Machine-learning estimates, not calculations

When TaN(10-10) (P-6m2)/Ba4As2O(110) is calculated with ML-r2SCAN+rVV10 (remark: this method failed a lab check: work of separation), the work of separation is 0.7 J/m². When Cu3Au(111)/TiAl-terminated Ti3AlN(111) is calculated with ML-r2SCAN+rVV10 (remark: this method has passed no lab check, and failed one on pairs that react), the work of separation is 3.6 J/m². We ran ML-r2SCAN+rVV10 on TaRu(101)/GaS(0001) (remark: this method failed a lab check: work of separation) and found that its work of separation is 0.9 J/m². We ran ML-r2SCAN+rVV10 on Te2O5(100)/Li2Te(111) and found that its work of separation is 1.6 J/m². When Nb3Ge(111)/TiRe(111) is calculated with ML-r2SCAN+rVV10, the work of separation is 6.4 J/m². When TaB2(10-12)/AlGaN2(010) [wurtzite (10-10)] is calculated with ML-r2SCAN+rVV10 (remark: this method failed a lab check: work of separation), the work of separation is 2.3 J/m². When Al(111)/Ni2Si(101) is calculated with ML-r2SCAN+rVV10 (remark: this method has passed no lab check, and failed one on pairs that react), the work of separation is 3.1 J/m². We ran ML-r2SCAN+rVV10 on AlTi4N3(0001)/YH2(110) and found that its work of separation is 2 J/m². When InTe(110)/AlSb(110) is calculated with ML-r2SCAN+rVV10 (remark: this method failed a lab check: work of separation), the work of separation is 0.9 J/m². When TmAu(110)/trigonal SiO2(10-10) is calculated with ML-r2SCAN+rVV10 (remark: this method failed a lab check: work of separation), the work of separation is 3.1 J/m². When Ge2Sb2Te5(0001)/TiO2(101) (I41/amd) is calculated with ML-r2SCAN+rVV10, the work of separation is 0.3 J/m². When NbAu2(10-11)/Al(100) is calculated with ML-r2SCAN+rVV10, the work of separation is 3 J/m².